Surrogate-model predictions

hexagonal AlB₂ (101̄1)/tetragonal Sr₂TiO₄ (001) interface by ML-estimated r2SCAN+rVV10 (remark: this method failed a lab check: work of separation) -> work of separation per unit area 1.1 J/m²
cubic LaZn (110)/tetragonal MgH₂ (101) interface by ML-estimated r2SCAN+rVV10 (remark: this method failed a lab check: work of separation) -> work of separation per unit area 1.1 J/m²
rhombohedral SrCN₂ (112̄0)/hexagonal SrAs (101̄0) interface by ML-estimated r2SCAN+rVV10 -> work of separation per unit area 0.8 J/m²
P4/mmm FePt(101) on Fm-3m Rh(100) by ML-estimated r2SCAN+rVV10 -> work of separation per unit area 4.3 J/m²
α-Mg₃Sb₂ (0001)/cubic K₂Se (111) interface by ML-estimated r2SCAN+rVV10 -> work of separation per unit area 0.6 J/m²
tetragonal CdSiAs₂ (110)/tetragonal BaTiO₃ (110) interface by ML-estimated r2SCAN+rVV10 -> work of separation per unit area 1.3 J/m²
fcc Pb (100)/orthorhombic Ag₂BaSnS₄ (001) interface by ML-estimated r2SCAN+rVV10 (remark: this method failed a lab check: work of separation) -> work of separation per unit area 0.5 J/m²
cubic PdCu₃ (100)/rhombohedral NiTiO₃ (0001) interface by ML-estimated r2SCAN+rVV10 (remark: this method failed a lab check: work of separation) -> work of separation per unit area 1.6 J/m²
cubic ScPt₃ (110)/tetragonal V₃B₂ (100) interface by ML-estimated r2SCAN+rVV10 -> work of separation per unit area 5.4 J/m²
cubic RuAl (100)/trigonal Ta₂C (101̄0) interface by ML-estimated r2SCAN+rVV10 -> work of separation per unit area 7.1 J/m²
hexagonal TaB₂ (0001)/cubic VN (100) interface by ML-estimated r2SCAN+rVV10 -> work of separation per unit area 3.4 J/m²
hexagonal BaAg₅ (101̄0)/orthorhombic Y₃Ge₅ (010) interface by ML-estimated r2SCAN+rVV10 -> work of separation per unit area 1.5 J/m²
orthorhombic Ag₃Sn (100)/hexagonal YCu₅ (101̄0) interface by ML-estimated r2SCAN+rVV10 -> work of separation per unit area 2.2 J/m²
P63mc MoN(11-20) on P4/mmm TiAl(101) by ML-estimated r2SCAN+rVV10 -> work of separation per unit area 4.8 J/m²
Pb (001)–Al₂O₃ (011̄2) (corundum type) interface by ML-estimated r2SCAN+rVV10 (remark: this method failed a lab check: a work of adhesion's change between two substrates) -> interface separation energy 0.4 J/m²
P4/mmm NbIr(110) on C2/m NbTe2(20-1) by ML-estimated r2SCAN+rVV10 -> work of separation per unit area 1.7 J/m²
tetragonal VNi₃ (112)/Th3P4-type Th₃Sb₄ (110) interface by ML-estimated r2SCAN+rVV10 (remark: this method failed a lab check: work of separation) -> work of separation per unit area 2.7 J/m²
monoclinic BaBiO₃ (111)/cubic PbSe (110) interface by ML-estimated r2SCAN+rVV10 -> work of separation per unit area 0.8 J/m²
α-Ti₃AlC₂ (0001)/rhombohedral Sr₃P₂O₈ (0001) interface by ML-estimated r2SCAN+rVV10 (remark: this method failed a lab check: work of separation) -> work of separation per unit area 0.7 J/m²
bcc Li (110)/cubic K₂Se (110) interface by ML-estimated r2SCAN+rVV10 (remark: this method failed a lab check: work of separation) -> work of separation per unit area 0.5 J/m²
trirutile ZnSb₂O₆ (101)/cubic BAs (110) interface by ML-estimated r2SCAN+rVV10 -> work of separation per unit area 1.7 J/m²
tetragonal MoSi₂ (110)/cubic CoGa (111) interface by ML-estimated r2SCAN+rVV10 -> work of separation per unit area 4.4 J/m²
P42/nmc HfO2(101) on I-42d CaGeN2(110) by ML-estimated r2SCAN+rVV10 -> work of separation per unit area 1.4 J/m²
cubic ScS (100)/tetragonal Nb₅Te₄ (110) interface by ML-estimated r2SCAN+rVV10 -> work of separation per unit area 0.7 J/m²
cubic LaTe (100)/hexagonal Ti (101̄1) interface by ML-estimated r2SCAN+rVV10 -> work of separation per unit area 1.8 J/m²
CsCl-type NdZn (111)/tetragonal WB (001) interface by ML-estimated r2SCAN+rVV10 -> work of separation per unit area 3.1 J/m²
Pnma IrSi(010) on P63/mmc Ho(0001) by ML-estimated r2SCAN+rVV10 -> work of separation per unit area 4 J/m²
tetragonal Hf₃Ge₂ (110)/hexagonal Cr₂AlC (0001) interface by ML-estimated r2SCAN+rVV10 -> work of separation per unit area 4.6 J/m²
P-62m Pd2Si(0001) on R-3m YOF(0001) by ML-estimated r2SCAN+rVV10 (remark: this method failed a lab check: work of separation) -> work of separation per unit area 0.5 J/m²
Ag (001)–Y-terminated aluminium diboride-structured YB₂ (0001) interface by ML-estimated r2SCAN+rVV10 (remark: this method has passed no lab check, and failed one on pairs that react) -> interface separation energy 2.4 J/m²
trigonal Ta₂C (0001)/rhombohedral Ba₃Nb₂O₈ (011̄2) interface by ML-estimated r2SCAN+rVV10 (remark: this method failed a lab check: work of separation) -> work of separation per unit area 1.1 J/m²
α-Pa (110)/tetragonal InGaP₂ (001) [zincblende (100)] interface by ML-estimated r2SCAN+rVV10 (remark: this method failed a lab check: work of separation) -> work of separation per unit area 2.9 J/m²